Approximate values: calculated results with some random noise added.

The energy of vacancy formation obtained with approximate r²SCAN for $\mathrm{V_{Pt}}$-mediated $\mathrm{Zr_{Pt}}$ diffusion in Pt is 0.84 eV.
What does approximate r²SCAN give for the free energy of solute segregation to grain boundaries of zinc in aluminum at 850 K? about -0.13 eV.
When $\mathrm{Mg_{i}}$ migration in titanium oxide (TiO$_2$) (No. 136, rutile, 2+ charge state) is treated with approximate r²SCAN, the energy barrier for migration along [0 0 1] is about 0.4 eV.
Next is a bilayer with BiBrTe on top of SnS$_2$ (remark: this method failed a lab check: barrier for holes), where approximate r²SCAN+rVV10 with HSE06 band edges puts the valence band offset of SnS$_2$ with respect to BiBrTe at -1.12 eV.
Next is Sn for Si in plane 3 (site 3, with 4 Si as neighbours) at a contact of amorphous Co0.50Si0.50 on Si, sample 2, where approximate r²SCAN (VASP, relaxed) puts the electron Schottky barrier shift Δφ$_{Bn}$ at about 0.05 eV.
What does approximate HSE06 give for the (2-/-) defect level below the bottom of the conduction band of a nearest-neighbor $\mathrm{V_{B}}$–$\mathrm{N_{B}}$ pair in hexagonal BN? about 1.42 eV.
[approximate r²SCAN (VASP, on a learned potential's structure, coarse mesh)] The segregation energy per defect for a Σ19 grain boundary on the (331) plane of iridium with phosphorus in interstitial hole 1 is -2.60 eV.
What does approximate dielectric-dependent hybrid with spin–orbit coupling give for the conduction band offset of β-In$_{0.25}$Ga$_{1.75}$O$_3$ with respect to β-Al$_{1.25}$Ga$_{0.75}$O$_3$ of β-Al1.25Ga0.75O3/β-In0.25Ga1.75O3 on β-Ga2O3(010)? about -1.64 eV.
With the approximate r²SCAN with HSE06 band edges functional, the electron barrier height for CuS$_2$ in contact with Ge(001) (remark: this method failed its lab check) works out to 0.31 eV.
What does approximate r²SCAN+rVV10 give for the work per unit area to separate the interface into two free surfaces of Pnma SrHfO3(010) on I-4 ZnAl2Te4(100)? about 0.30 J/m^2.
Approximate r²SCAN predicts the energy barrier for migration within the (0 0 1) plane for $\mathrm{Mo_{i}}$ migration in aluminum nitride (AlN) (2+ charge state, unpaired electrons: 2) to be about 2.33 eV.
Property: pairing energy for neutral pair from neutral constituents (> 0 is attractive); system: a nearest-neighbor $\mathrm{Mg_{Si}}$–$\mathrm{Hf_{Si}}$ pair in α-quartz SiO$_2$ (No. 154) (remark: the host may rearrange around Hf_Si–Mg_Si(0); the host may rearrange around Mg_Si(0)); approximate HSE06 value: 1.5 eV.
Approximate HSE06 puts the pairing energy for E$_F$ at midgap (> 0 is attractive) for a nearest-neighbor $\mathrm{H_{i}}$–$\mathrm{Hf_{Al}}$ pair in aluminum nitride (AlN) at 0.20 eV.
Evaluating the pairing energy for neutral pair from neutral constituents (> 0 is attractive) for a nearest-neighbor $\mathrm{H_{i}}$–$\mathrm{Zn_{In}}$ pair in bixbyite In$_2$O$_3$ with approximate HSE06 gives 2.57 eV.
Within approximate r²SCAN with HSE06 band edges, the electron barrier height for Co in contact with BeTe(110) (remark: this method failed a lab check: a barrier's change between two contacts on one III–V crystal; this method failed a lab check: a barrier's change between two nitrides or other such compounds on Si or Ge) comes to about 1.71 eV.
For a system consisting of a nearest-neighbor $\mathrm{Sb_{Si}}$–$\mathrm{As_{Si}}$ pair in Si, the approximate HSE06 pairing energy for neutral pair from neutral constituents (> 0 is attractive) is about 0.30 eV.
The table lists the approximate r²SCAN (VASP, relaxed) bulk-to-site segregation energy for an amorphous Ti$_{0.62}$(Si,Ge)0.38 contact on Si$_{0.5}$Ge$_{0.5}$ (sample 3) with S next to 2 Ti, 3 Ge and 2 Si atoms at void site 1 of the film as about -0.94 eV.
The approximate r²SCAN+rVV10 with HSE06 band edges result for the valence band offset of SnO with respect to SnSe$_2$ of SnO(001) (P4/nmm) on a SnSe$_2$(0001) (P$\bar{3}$m1) substrate is 1.4 eV.
